Machine-learned estimates follow: all values approximate what the named method would give, and none is a calculation or measurement. Some random noise has been added.

The ML-r2SCAN+rVV10 result for the interfacial work of separation of a film of K(110) on Co2Si-structured Ni₂Si(100) with 1/2 ML of nitrogen at the interface (remark: this method has passed no lab check, and failed one on pairs that react) is about 1.5 J m-2.
Within the ML-r2SCAN approximation, the segregation energy (minimum dopant energy over interface sites minus its energy within the semiconductor) for interstitial carbon at the interface of Er (hcp) on Si(111) (remark: an idealized interface) takes the value about -3.6 eV.
ML-r2SCAN+rVV10 relaxed work of separation (cost per unit area of detaching the film, with the impurity on the more favourable face) for Os(0001) on anti-CdI2-structured Ta₂C(011̄2) with 1.1e15 atoms/cm² of carbon between them (remark: this method has passed no lab check, and failed one on pairs that react): 3.2 J m-2.
This section concerns chlorine at an interstitial site where HfRh₃ meets Si(110) (remark: an idealized interface), whose segregation energy (final minus initial energy as the dopant leaves the semiconductor interior for the best interface site) in ML-r2SCAN is -3.27 eV.
Density functional theory with ML-HSE06 puts the binding energy (positive if they attract) (between neutral defects) for a defect pair of cobalt at an interstitial site and an oxygen vacancy (Co_i–V_O) in rhombohedral perovskite LaAlO3 at 2.1 eV.
For the minimum segregation energy (interface minus semiconductor interior, at the most favourable site) of the a-Al₂O₃/Si₃Ge(001) heterointerface hosting boron substituting for Si (remark: an idealized interface; a learned potential made the glass), ML-r2SCAN yields -0.5 eV.
[ML-HSE06] The binding energy (energy released when two neutral defects form a neutral pair) for the 1NN complex of an added nitrogen atom on top of the layer with an extra molybdenum atom on the monolayer in monolayer WS₂ is 3.7 eV.
For a pair made of O-site H and Hf-site Pt (H(O)–Pt(Hf)) in HfO4Zr (Pc, chemically ordered alloy), the ML-HSE06 pairing energy for neutral pair from neutral constituents (positive if bound) is 0.8 eV.
ML-HSE06 puts the binding energy (positive if they attract) (between neutral defects) for Na on Ga's site next to interstitial F in CuAu-I ordered InGaAs2 (P-4m2, an ordered alloy) at 0.5 eV.
System: the complex formed by a phosphorus vacancy and a gold dopant on an indium site in ZB InP; functional: ML-HSE06; binding energy Eb for neutral pair from neutral constituents (isolated defects minus complex): 1.8 eV.
The ML-r2SCAN data give the interface segregation energy for the manganese interstitial located at the Si(001)/YCu₅ boundary (remark: an idealized interface) as about -1.8 eV.
With ML-r2SCAN, the impurity-modified work of separation for an interface holding a sheet density of 4.6e14 oxygen atoms per cm² between Ag(001) and delafossite-structured PdCoO₂(011̄2) (remark: not checked against measurements) is 1.23 J m-2.
Density functional theory with ML-HSE06 puts the E_bind (energy cost of separating the pair) for neutral defects for the (H_i–Cu_Si) defect complex in diamond cubic Si at about 1.9 eV.
Within the ML-HSE06 approximation, the complex binding energy (energy released on pairing) for neutral defects for the (Cl_O + C_O) complex in wurtzite beryllium oxide takes the value about 5.5 eV.
For a system consisting of Al-terminated 211 MAX-structured Nb₂AlC(0001) coated with Au(001), with oxygen at 12.0 atoms per nm² at the boundary (remark: not checked against measurements), the ML-r2SCAN relaxed work of separation (cost per unit area of detaching the film, with the impurity on the more favourable face) is 0.55 J m-2.
